an ML model of a dielectric-dependent hybrid with spin–orbit coupling predicts that the interface of Pb₀.₅Ba₀.₅TiO₃ with SrGe₀.₂₅Ti₀.₇₅O₃ on a (001) Ba₀.₅Pb₀.₅TiO₃ substrate (remark: this method failed a lab check) has a valence band offset (Ba₀.₅Pb₀.₅TiO₃ relative to SrTi₀.₇₅Ge₀.₂₅O₃) of 0.70 eV. an ML model of a dielectric-dependent hybrid with spin–orbit coupling predicts that the interface of Bi₀.₅La₀.₅LuO₃ with BiAlO₃ on a (001) Sr₀.₅Pb₀.₅Sn₀.₅Ti₀.₅O₃ substrate (remark: this method failed a lab check) has a valence band offset (La₀.₅Bi₀.₅LuO₃ relative to BiAlO₃) of 0.50 eV. an ML model of a dielectric-dependent hybrid with spin–orbit coupling gives the interface of AgNbO₃ with AgTaO₃ on a (001) KNbO₃ substrate (remark: this method failed a lab check) a valence band offset (AgNbO₃ relative to AgTaO₃) of 0.24 eV. an ML model of a dielectric-dependent hybrid with spin–orbit coupling gives the interface of PbZrO₃ with Sr₀.₅Ba₀.₅ZrO₃ on a (001) LaScO₃ substrate (remark: this method failed a lab check) a valence band offset (PbZrO₃ relative to Ba₀.₅Sr₀.₅ZrO₃) of 1.28 eV. an ML model of a dielectric-dependent hybrid with spin–orbit coupling predicts that BiGaO3/SrSnO3 on NdGaO3(001) (remark: this method failed a lab check) has a valence band offset (BiGaO₃ relative to SrSnO₃) of 1.67 eV. an ML model of a dielectric-dependent hybrid with spin–orbit coupling predicts that SrHfO3/Y0.5Bi0.5Sc0.25In0.75O3 on KNbO3(001) (remark: this method failed a lab check) has a valence band offset (SrHfO₃ relative to Y₀.₅Bi₀.₅Sc₀.₂₅In₀.₇₅O₃) of -1.39 eV. an ML model of a dielectric-dependent hybrid with spin–orbit coupling gives β-Ga2O3/β-In0.5Ga1.5O3 on β-Al0.25In0.25Ga1.5O3(−201) (remark: this method failed a lab check) a valence band offset (β-Ga₂O₃ relative to β-In₀.₅Ga₁.₅O₃) of -0.25 eV. an ML model of a dielectric-dependent hybrid with spin–orbit coupling gives the interface of KNb₀.₅Ta₀.₅O₃ with Pb₀.₅Sr₀.₅ZrO₃ on a (001) BaTiO₃ substrate (remark: this method failed a lab check) a valence band offset (KTa₀.₅Nb₀.₅O₃ relative to Sr₀.₅Pb₀.₅ZrO₃) of -0.98 eV.